Surrogate-model predictions

| crystal | symmetry | system | method | result |
|---|---|---|---|---|
| wurtzite AlN | P63mc | complex of a vacancy on the Al site and a Mn interstitial | ML-predicted HSE06 | binding energy of the pair in charge state 0 5.16 eV |
| baddeleyite-type HfO2 | - | Sn on Hf's site next to interstitial Mn | estimated HSE06 | fixed-charge binding energy (q = 0) 0.28 eV |
| beta-Si3N4 | - | complex of Br replacing a N atom and a Ga_Si substitution | ML-estimated HSE06 | binding energy (positive if they attract) (Br_N(+2) + Ga_Si(-1) → Br_N–Ga_Si(+1)) 1.74 eV |
| bulk 2H-WSe2 | - | Mn_W-O_Se complex | ML-HSE06 | energy released by the reaction Mn_W(0) + O_Se(0) → Mn_W–O_Se(0) 0.12 eV |
| rhombohedral LaAlO3 | R-3c | Re_Al-Cu_i pair | surrogate HSE06 | stabilization energy of the pair in Re_Al(-1) + Cu_i(0) → Re_Al–Cu_i(-1) 1 eV |
| zinc-blende GaAs | - | Cu in place of one Ga atom paired with a K atom at an interstitial site | ML-HSE06 | binding energy (positive if they attract) (Cu_Ga(-2) + K_i(+1) → Cu_Ga–K_i(-1)) 0.85 eV |
| beta-Ga2O3 | C2/m | C on O's site next to a vacancy of Ga | estimated HSE06 | energy gain upon C_O(0) + v_Ga(-3) → C_O–v_Ga(-3) 0.29 eV |
| monoclinic ZrO2 | P21/c | W-on-Zr substitution and the Li_i defect on neighbouring sites | ML-HSE06 | energy released by the reaction W_Zr(-1) + Li_i(0) → W_Zr–Li_i(-1) 0.57 eV |
| diamond cubic Si | Fd-3m | Zn on Si's site next to interstitial Mn | surrogate HSE06 | binding energy for E_F pinned at the valence band's top 1.71 eV |
| wurtzite ZnO | P63mc | Ti_Zn-Cl_i pair | surrogate HSE06 | binding energy of the complex formed via Ti_Zn(+1) + Cl_i(+1) → Ti_Zn–Cl_i(+2) -0.37 eV |
| θ-Al2O3 | C2/m | nearest-neighbor pair of interstitial copper and silicon at an oxygen site | ML-predicted HSE06 | defect-pair binding energy for Si_O(+4) + Cu_i(+2) → Si_O–Cu_i(+6) -2.27 eV |
| 3C-SiC | - | C on Si's site next to Cl on C's site | surrogate HSE06 | complex binding energy, C_Si(0) + Cl_C(+3) → C_Si–Cl_C(+3) 1.36 eV |
| zinc-blende ZnS | - | interstitial Ni adjacent to substitutional N on the S site | ML-HSE06 | binding energy of the -1 complex 0.41 eV |
| zinc-blende CdTe | F-43m | C_Te-Li_i pair | ML-estimated HSE06 | energy lowering upon pairing, C_Te(-2) + Li_i(+1) → C_Te–Li_i(-1) 0.84 eV |
| zinc-blende InP | - | complex of a Te atom occupying a P site and a C interstitial | ML-estimated HSE06 | defect-pair binding energy for Te_P(+1) + C_i(+1) → Te_P–C_i(+2) -0.28 eV |
| α-quartz SiO2 | - | Ag on Si's site next to S on O's site | ML-estimated HSE06 | pair binding energy (Ag_Si(-1) + S_O(0) → Ag_Si–S_O(-1)) 3.9 eV |
| hexagonal La2O3 | - | Ca on La's site next to N on O's site | ML-estimated HSE06 | pair binding energy at total charge +5 1.32 eV |
| zinc-blende ZnTe | - | Cd replacing a Zn atom paired with Lu at a Zn site | ML-predicted HSE06 | Fermi-level-dependent binding energy at mid-gap 0.07 eV |
| cuprite (Cu2O) | - | single B atom replacing Cu paired with P at a site normally held by Cu at nearest-neighbour distance | ML-predicted HSE06 | charge-conserving binding energy for B_Cu(0) + P_Cu(0) → B_Cu–P_Cu(0) 0.46 eV |
| InGaZnO4 | P2/m | nearest-neighbor pair of La at a Ga site and Al replacing an In atom, an ordered alloy | ML-predicted HSE06 | fixed-charge binding energy for Al_In(0) + La_Ga(+1) → Al_In–La_Ga(+1) 0.44 eV |
| zinc-blende SiGe | - | complex of a Mg atom occupying a Si site and a Ni interstitial, an ordered alloy | ML-predicted HSE06 | fixed-charge binding energy (q = -2) 0.33 eV |
| 2H-molybdenum(IV) sulfide | - | interstitial vanadium neighboring interstitial Li | ML-estimated HSE06 | binding energy of the complex (energy cost of separating the pair) for (Li_i-vanadium_i)^1+ from Li_i^1+ + vanadium_i^0 0.16 eV |
| tetragonal SrTiO3 | I4/mcm | nearest-neighbor pair of an Y atom occupying a Sr site and Ga in place of one Sr atom | ML-estimated HSE06 | binding energy (positive if they attract) (Fermi level at mid-gap) -0.07 eV |
| rock-salt MgO | - | extra Cu atom between lattice sites next to Li occupying one Mg site | ML-estimated HSE06 | binding energy of the +2 complex 1.73 eV |
| wurtzite GaN | - | Mo_Ga substitutional defect directly beside K at an interstitial site | ML-estimated HSE06 | binding energy (positive if they attract) (Mo_Ga(+3) + K_i(+1) → Mo_Ga–K_i(+4)) -1.28 eV |
| diamond-cubic Ge | Fd-3m | 1NN complex of C on the Ge sublattice with Zn at a site normally held by Ge | estimated HSE06 | binding energy with pair and constituents neutral 0.4 eV |
| tetragonal germanium oxide | - | Na-for-Ge substitution neighboring a vanadium interstitial defect | ML-predicted HSE | binding energy (positive if they attract) (Na_Ge(-3) + vanadium_i(+3) → Na_Ge–vanadium_i(0)) 4.13 eV |
| zircon, ZrSiO4 | - | complex of Se substituting for O and a H interstitial | estimated HSE06 | binding energy (positive if they attract) (Fermi level at the valence band's top) -0.74 eV |
| HfZrO4 | Pc | 1NN complex of the Ga_O substitutional defect with F substituting for O, an ordered alloy | ML-HSE06 | pair binding energy (F_O(+1) + Ga_O(-3) → F_O–Ga_O(-2)) 0.94 eV |
| diamond | - | phosphorus in place of one carbon atom next to interstitial hydrogen | ML-estimated HSE06 | fixed-charge binding energy for P_C(+1) + H_i(0) → P_C–H_i(+1) -0.22 eV |
| bixbyite In2O3 | - | interstitial Be next to interstitial F | surrogate HSE06 | binding energy associated with Be_i(+2) + F_i(0) → Be_i–F_i(+2) 0.34 eV |
| hafnon, HfSiO4 | - | La on Hf's site next to N on O's site | ML-HSE06 | binding energy associated with La_Hf(-1) + N_O(+5) → La_Hf–N_O(+4) 2.13 eV |